Estimated by a model fitted to DFT

{"formula": "C2/m Nb6C5(110) on Pm-3m ScPt(110)", "xc": "surrogate r²SCAN+rVV10", "separation work [J/m²]": 3.5}
{"formula": "film of hexagonal Mg(10-10) on rhombohedral SrCeN₂(10-14)", "xc": "surrogate r²SCAN+rVV10", "remark": "this method failed a lab check: work of separation", "separation work [J/m²]": 1.1}